Surrogate-model predictions for real and hypothetical materials:

amorphous Ge16Sb11Te43Se30 by ML-r²SCAN+rVV10 (remark: a learned potential made the glass) => ΔEf 0.0 eV/atom
amorphous Al51Ti40La9 oxynitride with 38% N by ML-r²SCAN+rVV10 (remark: a learned potential made the glass) => ΔEf -2.6 eV/atom
amorphous Si70Zr21Fe9 oxynitride with 23% N by ML-r²SCAN+rVV10 (remark: a learned potential made the glass) => ΔEf -2.5 eV/atom
a-SiNaTiOxNy (Si:Na:Ti = 70:22:8, O:N = 84:16) by ML-r²SCAN+rVV10 (remark: a learned potential made the glass) => ΔEf -2.6 eV/atom